A fitted model's guesses for real and hypothetical materials (not simulated directly).

ML-r2SCAN+rVV10 run on Ni2In3 (10-10) on a hexagonal cadmium sulfide (10-10) substrate (remark: this method failed a lab check) finished: separation work = 1.14 J/m^2
ML-r2SCAN+rVV10 run on Ca3SiO (100) on a dimolybdenum carbide (101) substrate (remark: this method failed a lab check) finished: separation work = 2.37 J/m^2
ML-r2SCAN+rVV10 run on TaIr3 (100) on a calcium molybdate (001) substrate (remark: this method failed a lab check) finished: separation work = 2.19 J/m^2
ML-r2SCAN+rVV10 run on copper (100) on a scandium aluminate (100) substrate (remark: this method failed a lab check) finished: separation work = 1.24 J/m^2
ML-r2SCAN+rVV10 run on silver hexafluoroantimonate (110) on a strontium orthovanadate (01-15) substrate (remark: this method failed a lab check) finished: separation work = 1.01 J/m^2
ML-r2SCAN+rVV10 run on magnesium aluminate (110) on a monoclinic HZO (10-2) [ferroelectric hafnia (210)] substrate (remark: this method failed a lab check) finished: separation work = 2.39 J/m^2
ML-r2SCAN+rVV10 run on molybdenum phosphide (0001) on an AlGaN2 (010) [wurtzite (10-10)] substrate (remark: this method failed a lab check) finished: separation work = 3.17 J/m^2
ML-r2SCAN+rVV10 run on tetragonal yttrium disilicide (001) on an AgLaOS (102) substrate (remark: this method failed a lab check) finished: separation work = 1.31 J/m^2
ML-r2SCAN+rVV10 run on Fm-3m KBr(100) on Fm-3m TiN(100), fit 2 (remark: this method failed a lab check) finished: separation work = 0.38 J/m^2
ML-r2SCAN+rVV10 run on zirconium nitride (100) on a PtTe (0001) substrate (remark: this method failed a lab check) finished: separation work = 1.40 J/m^2
ML-r2SCAN+rVV10 run on rhombohedral lanthanum aluminate (0001) on a lanthanum hafnate (110) substrate (remark: this method failed a lab check) finished: separation work = 1.21 J/m^2
ML-r2SCAN+rVV10 run on Pm-3m CoGa(110) on F-43m HoNiSb(110) (remark: this method failed a lab check) finished: separation work = 2.57 J/m^2
ML-r2SCAN+rVV10 run on Fm-3m ZrO2(110) on P42/mnm MgH2(100) (remark: this method failed a lab check) finished: separation work = 1.25 J/m^2
ML-r2SCAN+rVV10 run on I4/mmm In(001) on P4132 Ta3Al2C(110) (remark: this method failed a lab check) finished: separation work = 2.41 J/m^2
ML-r2SCAN+rVV10 run on bismuth oxychloride (001) on a copper (100) substrate, coincidence cell 3 (remark: this method failed a lab check) finished: separation work = 0.66 J/m^2
ML-r2SCAN+rVV10 run on ruthenium diboride (001) on a 6H silicon carbide (0001)B substrate (remark: this method failed a lab check) finished: separation work = 4.43 J/m^2
ML-r2SCAN+rVV10 run on Ba3SnO (100) on a cesium fluoride (110) substrate (remark: this method failed a lab check) finished: separation work = 0.56 J/m^2
ML-r2SCAN+rVV10 run on P63/mmc CaIn2P2(0001) on P63/mmc Ti2GaC(0001) (remark: this method failed a lab check) finished: separation work = 3.27 J/m^2
ML-r2SCAN+rVV10 run on ZrW2 (110) on an Al2Ge2O7 (11-1) substrate (remark: this method failed a lab check) finished: separation work = 2.93 J/m^2
ML-r2SCAN+rVV10 run on F-43m AlAs(110) on P-3m1 BaMg2Bi2(10-11) (remark: this method failed a lab check) finished: separation work = 0.49 J/m^2
ML-r2SCAN+rVV10 run on aluminum arsenide (110) on a Sr2PdO3 (001) substrate, coincidence cell 2 (remark: this method failed a lab check) finished: separation work = 0.54 J/m^2
ML-r2SCAN+rVV10 run on Sr4As2O (001) on an indium monoselenide (0001) [P63/mmc] substrate (remark: this method failed a lab check) finished: separation work = 0.40 J/m^2
ML-r2SCAN+rVV10 run on phosphorus (010) on a tellurium trioxide (10-11) substrate (remark: this method failed a lab check) finished: separation work = 1.93 J/m^2
ML-r2SCAN+rVV10 run on platinum (111) on a lanthanum oxysulfide (0001) substrate (remark: this method failed a lab check) finished: separation work = 1.44 J/m^2